Machine-learning estimates, not calculations

- I4/m Hf5Te4(110) on P-421c Pd4S(100): ML-r2SCAN+rVV10 work of separation 2.5 J/m²
- PdCu$_{3}$ (100)/MgBr$_{2}$ (0001) junction: ML-r2SCAN+rVV10 (remark: this method failed a lab check: work of separation) work of separation 0.3 J/m²
- I41/amd WB(001) on I4/mcm Mo5Ge3(100): ML-r2SCAN+rVV10 work of separation 2.7 J/m²
- Ca$_{2}$SiO$_{4}$ (010)/BiNbO$_{4}$ (010) junction: ML-r2SCAN+rVV10 work of separation 1.4 J/m²
- Co$_{2}$B (211)/Au (111) junction: ML-r2SCAN+rVV10 work of separation 2.9 J/m²
- TiSi-terminated Ti$_{5}$Si$_{3}$ (10$\bar{1}$1) (Mn5Si3 structure) with an Al (111) overlayer: ML-r2SCAN+rVV10 (remark: this method has passed no lab check, and failed one on pairs that react) work of separation 2.5 J/m²
- LuMg (110)/CuBSe$_{2}$ (101) junction: ML-r2SCAN+rVV10 (remark: this method failed a lab check: work of separation) work of separation 2.2 J/m²
- AlGaAs$_{2}$ (112) [zincblende (110)]/YScO$_{3}$ (001) junction: ML-r2SCAN+rVV10 work of separation 1.8 J/m²
- P6/mmm TiB2(10-12) on Fm-3m Fe3Al(110): ML-r2SCAN+rVV10 work of separation 4.7 J/m²
- MoN (11$\bar{2}$0)/SnNb$_{2}$O$_{6}$ (100) junction: ML-r2SCAN+rVV10 (remark: this method failed a lab check: work of separation) work of separation 1.6 J/m²
- MoP (10$\bar{1}$1)/NbB$_{2}$ (11$\bar{2}$0) junction: ML-r2SCAN+rVV10 work of separation 3.6 J/m²
- C2/m CuNbO3(110) on I4/mmm Bi2O2Te(101): ML-r2SCAN+rVV10 work of separation 0.6 J/m²
- YAlO$_{3}$ (001) (orthorhombic perovskite structure) with a Cd (0001) overlayer: ML-r2SCAN+rVV10 (remark: this method failed a lab check: a work of adhesion's change between two substrates) work of separation 0.6 J/m²
- ErMg (100)/rhombohedral MoS$_{2}$ (0001) junction: ML-r2SCAN+rVV10 (remark: this method failed a lab check: work of separation) work of separation 2 J/m²
- InTe (110)/CuGaS$_{2}$ (110) junction: ML-r2SCAN+rVV10 (remark: this method failed a lab check: work of separation) work of separation 0.6 J/m²
- Fe$_{2}$B (101)/Re (10$\bar{1}$1) junction: ML-r2SCAN+rVV10 work of separation 5.1 J/m²
- CrSb (10$\bar{1}$0)/Mo$_{2}$B (001) junction: ML-r2SCAN+rVV10 work of separation 3.5 J/m²
- Fd-3m MgCu2(111) on R-3m Y2C(0001): ML-r2SCAN+rVV10 work of separation 2.9 J/m²
- Nb$_{2}$B$_{3}$ (010)/BeS (110) junction: ML-r2SCAN+rVV10 (remark: this method failed a lab check: work of separation) work of separation 1.8 J/m²
- C2/m NbAs2(20-1) on I-4 Zr3Te(110): ML-r2SCAN+rVV10 work of separation 3.5 J/m²
- TaN-terminated TaN (11$\bar{2}$1) (ε-TaN structure) with an AgMg (110) overlayer: ML-r2SCAN+rVV10 (remark: this method has passed no lab check, and failed one on pairs that react) work of separation 2.2 J/m²
- Cu$_{3}$Sn (100)/Rb$_{2}$Se (111) junction: ML-r2SCAN+rVV10 (remark: this method failed a lab check: work of separation) work of separation 0.4 J/m²
- rhombohedral InSe (0001)/K$_{2}$PtS$_{2}$ (001) junction: ML-r2SCAN+rVV10 work of separation 0.3 J/m²
- I4/mmm Pa(101) on I4/mmm TiGa3(112): ML-r2SCAN+rVV10 work of separation 3.1 J/m²